# A fitted model's guesses (not first-principles results)

CaCuAu (space group P-6m2, No. 187) by ML-r2SCAN -> free-carrier plasma frequency 5.8 eV
La2AsSe (space group R-3m, No. 166) by ML-r2SCAN+rVV10 -> free-carrier plasma frequency 4.2 eV
NdY6Zn3Ga6Pt3 (space group I4/mmm, No. 139) by ML-r2SCAN -> free-carrier plasma frequency 2.6 eV
Sr6Sc3Ga6Ni19Ir2 (space group Cmcm, No. 63) by ML-r2SCAN -> free-carrier plasma frequency 2.0 eV
La6PdS4 (space group Pm) by ML-r2SCAN -> free-carrier plasma frequency 1.9 eV
La5Sb2Se2 (space group Cmce) by ML-r2SCAN+rVV10 -> free-carrier plasma frequency 1.9 eV
Li3Sc7Ag3O12 (space group P6_3/mmc, No. 194) by ML-r2SCAN -> free-carrier plasma frequency 1.8 eV
Ca3Mn2P4 (space group C2/m, No. 12) by ML-r2SCAN -> free-carrier plasma frequency 1.6 eV
Sr3Pt3In8 (space group C2/m, No. 12) by ML-r2SCAN -> free-carrier plasma frequency 3.5 eV
Sc4AuSn8 (space group Pmm2, No. 25) by ML-r2SCAN -> free-carrier plasma frequency 3.9 eV
CdNiSb2 (space group Pnma, No. 62) by ML-r2SCAN+rVV10 -> free-carrier plasma frequency 3.7 eV
FePd3Cu2 (space group Cmmm) by ML-r2SCAN -> free-carrier plasma frequency 5.0 eV
Sc5Cu4Ag (space group P4/mmm) by ML-r2SCAN -> free-carrier plasma frequency 5.1 eV
CrRh5Zn2 (space group I4/mmm, No. 139) by ML-r2SCAN -> free-carrier plasma frequency 4.2 eV
SrAg5Al7 (space group Imm2, No. 44) by ML-r2SCAN -> free-carrier plasma frequency 4.7 eV
Pd5SnP (space group P4/mmm, No. 123) by ML-r2SCAN -> free-carrier plasma frequency 4.3 eV
UNiGe (space group Imm2, No. 44) by ML-r2SCAN -> free-carrier plasma frequency 1.2 eV
Zr6RuN (space group P-1) by ML-r2SCAN -> free-carrier plasma frequency 2.5 eV
Sc2WIn (space group P4/mmm) by ML-r2SCAN -> free-carrier plasma frequency 4.2 eV
Mg4HfOs5 (space group P4/mmm, No. 123) by ML-r2SCAN -> free-carrier plasma frequency 6.2 eV
Ba6Al24Si10Pd3 (space group P1, No. 1) by ML-r2SCAN -> free-carrier plasma frequency 2.1 eV
V4SnPd2Au (space group Im-3m) by ML-r2SCAN -> free-carrier plasma frequency 3.1 eV
La4SiBiMg (space group Cmcm, No. 63) by ML-r2SCAN+rVV10 -> free-carrier plasma frequency 1.9 eV
Fe10GaB3 (space group Fm-3m, No. 225) by ML-r2SCAN -> free-carrier plasma frequency 2.9 eV